Approximate values from a learned model for known or invented materials (not first-principles results):

1. Al0.1875Ga0.8125As0.3125Sb0.6875/AlAs0.4375Sb0.5625 on Cd0.125Mg0.875Se(110): ML-HSE06+SOC (remark: this method failed a lab check) conduction band offset (AlAs₀.₄₃₇₅Sb₀.₅₆₂₅ relative to Al₀.₁₈₇₅Ga₀.₈₁₂₅As₀.₃₁₂₅Sb₀.₆₈₇₅) 0.2 eV